Properties predicted by machine learning for possibly hypothetical materials (not first-principles results):

Compound & Symmetry & Functional & Shear modulus [GPa] \\
\hline
Cu$_6$SeSnTe$_6$ & #3 & ML-r²SCAN & 21.2 \\
RbMg2In2Cl7 & C2/m & ML-r2SCAN+rVV10 & 10.5 \\
In$_4$NiRhTm$_3$ & #62 & ML-r2SCAN+D4 & 42.6 \\
AtC$_4$Cl$_3$Y$_{12}$ & #12 & ML-r²SCAN & 35.5 \\
Ag$_2$MgS$_4$Sn & #7 & ML-r2SCAN+rVV10 & 13.5 \\
F$_2$O$_4$SSi & #113 & ML-r2SCAN+rVV10 & 24.4 \\
AuCuTi$_2$ & #99 & ML-r²SCAN & 67 \\
AuReOs3Si4 & P1 & ML-r²SCAN & 92 \\
B$_2$GaO$_6$Sc & #15 & ML-r²SCAN & 109 \\
Sc10Al21Co2Ru4 & R-3m & ML-r²SCAN & 82 \\
GeInO$_6$Sb & #7 & ML-r2SCAN+U+rVV10 & 103 \\
CCr$_2$Ge$_6$SiY$_2$ & #164 & ML-r2SCAN+rVV10 & 72 \\